Estimated by a model fitted to DFT

| Compound | Theory | Remark | Result |
|---|---|---|---|
| P4/mmm TaRu(110)/P63/mmc sodium arsenide (10-10) | ML-estimated r²SCAN+rVV10 | this method failed a lab check: work of separation | work of interfacial separation 1.5 J m⁻² |
| P63/mmc cobalt(0001)/Pm-3m BaMoO3(100) | ML-estimated r²SCAN+rVV10 | - | work of interfacial separation 2.3 J m⁻² |
| Ni(111) on TiSi-ended Ti5Si3(0001) (Mn5Si3 structure) | ML-estimated r²SCAN+rVV10 | this method has passed no lab check, and failed one on pairs that react | work of separation (WoS) 4.3 J m⁻² |
| P42/mnm titanium dioxide (101)/Fm-3m strontium selenide (100) | ML-estimated r²SCAN+rVV10 | - | work of interfacial separation 0.9 J m⁻² |
| R-3m copper aluminum oxide (01-12)/I4/m barium calcium tungstate (110) | ML-estimated r²SCAN+rVV10 | - | work of interfacial separation 1.7 J m⁻² |
| P21/m Pt6Si5(001) on P4/mmm CuAu(110) | ML-estimated r²SCAN+rVV10 | - | work of interfacial separation 2.9 J m⁻² |
| P-3m1 CaZn2As2(0001)/R-3c alumina(0001) | ML-estimated r²SCAN+rVV10 | - | work of interfacial separation 1 J m⁻² |
| P63/m Ti3Se4(10-10)/Pm-3m Ti3AlN(110) | ML-estimated r²SCAN+rVV10 | - | work of interfacial separation 2.7 J m⁻² |
| CuAu(101) on Ti-ended CaTiO3(010) (orthorhombic perovskite structure) | ML-estimated r²SCAN+rVV10 | this method failed a lab check: a work of adhesion's change between two substrates | work of separation (WoS) 0.9 J m⁻² |
| P63/mcm Hf5Si3(10-10)/Fm-3m zirconium nitride (100) | ML-estimated r²SCAN+rVV10 | - | work of interfacial separation 3.1 J m⁻² |
| Cmme Pb2OClF(010)/Fd-3m germanium(110) | ML-estimated r²SCAN+rVV10 | - | work of interfacial separation 0.6 J m⁻² |
| Fddd silver sulfate (011)/Pbam Bi2Al4O9(100) | ML-estimated r²SCAN+rVV10 | - | work of interfacial separation 1 J m⁻² |
| I4/m Ti4O5(101)/Im-3m tungsten(110) | ML-estimated r²SCAN+rVV10 | - | work of interfacial separation 4.1 J m⁻² |
| Pnma dicobalt silicide (101)/I-42d silver gallium telluride (101) | ML-estimated r²SCAN+rVV10 | this method failed a lab check: work of separation | work of interfacial separation 1.9 J m⁻² |
| Fm-3m lithium selenide (110)/Pna21 lithium triborate (100) | ML-estimated r²SCAN+rVV10 | - | work of interfacial separation 0.7 J m⁻² |
| Fm-3m Rh(111) on Fm-3m ErSb(100) | ML-estimated r²SCAN+rVV10 | - | work of interfacial separation 2.9 J m⁻² |
| P63/mmc copper(II) sulfide (0001)/Fm-3m gold(111) | ML-estimated r²SCAN+rVV10 | - | work of interfacial separation 1.4 J m⁻² |
| Im-3m Ta(110) on P63/mmc LiO(11-20) | ML-estimated r²SCAN+rVV10 | this method failed a lab check: work of separation | work of interfacial separation 6.1 J m⁻² |
| Fm-3m tantalum carbide (100)/P-31m strontium metaantimonate (11-20) | ML-estimated r²SCAN+rVV10 | this method failed a lab check: work of separation | work of interfacial separation 2.3 J m⁻² |
| P21/m ZrS3(001) on R-3m RbSmO2(10-14) | ML-estimated r²SCAN+rVV10 | - | work of interfacial separation 0.6 J m⁻² |
| Fm-3m tantalum nitride (100)/Fm-3m barium selenide (100) | ML-estimated r²SCAN+rVV10 | this method failed a lab check: work of separation | work of interfacial separation 0.8 J m⁻² |
| Pm-3m YB6(111) on P-3m1 TiS2(0001) | ML-estimated r²SCAN+rVV10 | this method failed a lab check: work of separation | work of interfacial separation 0.9 J m⁻² |
| Pm-3m ScPt(110)/Fm-3m barium sulfide (100) | ML-estimated r²SCAN+rVV10 | this method failed a lab check: work of separation | work of interfacial separation 0.8 J m⁻² |
| Fm-3m Co2FeAl(110)/P4/nmm tin monoxide (001) | ML-estimated r²SCAN+rVV10 | this method failed a lab check: work of separation | work of interfacial separation 1.8 J m⁻² |
| P63/mmc GaS(0001) on F-43m InAs(110) | ML-estimated r²SCAN+rVV10 | - | work of interfacial separation 0.2 J m⁻² |
| Fd-3m lanthanum hafnate (110)/F-43m LuNiSb(110) | ML-estimated r²SCAN+rVV10 | - | work of interfacial separation 1 J m⁻² |
| F-43m HfPdSn(110)/Fm-3m lanthanum phosphide (100) | ML-estimated r²SCAN+rVV10 | - | work of interfacial separation 1.8 J m⁻² |
| PdCoO2(01−11)–CuAu(101) interface | ML-estimated r²SCAN+rVV10 | this method has passed no lab check, and failed one on pairs that react | work of separation (WoS) 1.8 J m⁻² |
| Pm-3m YPd3(111)/P4/mmm PdHg(101) | ML-estimated r²SCAN+rVV10 | - | work of interfacial separation 2.9 J m⁻² |
| Fm-3m calcium(111)/Pm-3m TbHg(111) | ML-estimated r²SCAN+rVV10 | - | work of interfacial separation 1.6 J m⁻² |
| Pm-3m HoTl(100)/Fd-3m YPt2(110) | ML-estimated r²SCAN+rVV10 | - | work of interfacial separation 3.7 J m⁻² |
| Pmmn TaNi3(010)/Pm-3m TiRe(100) | ML-estimated r²SCAN+rVV10 | - | work of interfacial separation 7 J m⁻² |